ML-r2SCAN gives a (101)-oriented Pb3SiO5 surface (P2_1) an ionization energy of 5.3 eV.